Predictions of a model fitted to DFT for known or invented materials.

With ML-r2SCAN+rVV10, we obtain for Sr2AlAg5Sn3Se12 in I-4, tetragonal (at 300 K) an isochoric heat capacity of 1.45 MJ/(m³ K).
With ML-r²SCAN, we obtain for YIn6Ge2 in P4/mmm, tetragonal an interband ε2 (2 eV) of 27.0.
Calculations on K5GaS4 in P21/m with ML-r²SCAN yield a hole Frohlich coupling of 6.8.
Calculations on SrCrWTe4 in Pnma with ML-r²SCAN yield a largest atomic moment of 3.41 μB.
Calculations on Zr5V2Ni6Ir2Pt9 in I4/mcm with ML-r²SCAN yield a states at Fermi level of 0.511 per eV per atom.
Calculations on YRu8Fe4 in Cm, monoclinic with ML-r²SCAN yield a vibrational free energy (600 K) of -144 meV/atom.
With ML-r²SCAN, we obtain for KPdSe in P2_1/c, monoclinic a density of 4.70 g/cm³.
Calculations on Mn4PdO4(TeO3)Cl2 in P21/m with ML-r2SCAN+U+rVV10 and HSE06 yield a strongest infrared line's intensity of 1245 km/mol.